# Learned estimates of DFT results for materials that may not exist (not calculations)

compound; symmetry; system; functional; remark; E_vac − E_VBM [eV]
AgAl₃As₂Te₂ (001) surface; #115; from the bulk band edges; ML-HSE06; -; 4.7
Y₄Ge₃S₁₂ (112̄0) surface; #161; from the bulk band edges; ML-r2SCAN; -; 6.6
ZrTiCl₆ (011) surface; #2; from the bulk band edges; ML-r2SCAN; -; 5.4
Sr₂DyReO₆ (101̄) surface; #14; from the bulk band edges; ML-r2SCAN; 4f levels left out; 3.5
Y2Zn(SO4)2(TeO3)2; P-1; (001) surface, from the bulk band edges; ML-HSE06; -; 7.9
AgMo(SO4)2; C2/m; (001) surface, from the bulk band edges; ML-HSE06; -; 5.9
TlErP2S7; P21/c; (110) surface, from the bulk band edges; ML-HSE06; 4f levels left out; 6.8
SnNO3F; P21/c; (121) surface, from the bulk band edges; ML-r²SCAN+rVV10; -; 7.0
AgScTe₂ (112) surface; #115; from the bulk band edges; ML-r²SCAN+rVV10; -; 5.6
Sr₃In₂P₄ (110) surface; #15; from the bulk band edges; ML-HSE06; -; 3.8
scheelite RaMoO₄ (101) surface; -; from the bulk band edges; ML-r²SCAN+U; -; 6.0
Zn3N2; R-3c; (10-11) surface, from the bulk band edges; ML-r2SCAN; -; 4.6
Ga₃FeGe₂O₁₀ (100) surface; #62; from the bulk band edges; ML-r2SCAN; -; 8.3
GeTe; Pnma; (101) surface, from the bulk band edges; ML-HSE06; -; 4.6
RaBe2Si2O7; Pmn21; (120) surface, from the bulk band edges; ML-HSE06; -; 8.0
SrCu₄S₃ (001) surface; #63; from the bulk band edges; ML-HSE06; -; 4.2
In₂B₄O₁₁ (001) surface; #2; from the bulk band edges; ML-r²SCAN+rVV10; -; 7.4
Zn₂Si₅O₁₂ (001) surface; #4; from the bulk band edges; ML-HSE06; -; 9.0
Rb₂LiSc₃S₆ (0001) surface; #164; from the bulk band edges; ML-HSE06; -; 1.9
ZnTaO₃ (010) surface; #2; from the bulk band edges; ML-r2SCAN; -; 6.4
Mg₂Al₂O₅ (011) surface; #34; from the bulk band edges; ML-HSE06; -; 6.9
barium metatantalate (101̄0) surface; #162; from the bulk band edges; ML-r2SCAN; -; 7.2
lithium tellurate (001) surface; #14; from the bulk band edges; ML-r2SCAN; -; 7.3
Na₂CaPuO₄ (131̄) surface; #10; from the bulk band edges; ML-r2SCAN; -; 3.5
H₄C₆ClO₂F (112̄0) surface; #160; from the bulk band edges; ML-HSE06; -; 6.9
La₄Zr₃O₁₂ (101̄) surface; #1; from the bulk band edges; ML-r²SCAN+U; -; 5.4
ZnP2N4; R-3; (02-21) surface, from the bulk band edges; ML-r2SCAN; -; 6.8
C4H6Mn2O6; P21/c; (100) surface, from the bulk band edges; ML-HSE06; -; 5.3
BaZnNF; P4/nmm; (101) surface, from the bulk band edges; ML-r2SCAN; -; 2.6
ZnPt₃O₇ (010) surface; #31; from the bulk band edges; ML-r²SCAN+U; -; 7.1
BeGeP2; I-42d; (101) surface, from the bulk band edges; ML-HSE06; -; 5.2
lithium metathioborate (100) surface; #4; from the bulk band edges; ML-r2SCAN; -; 6.3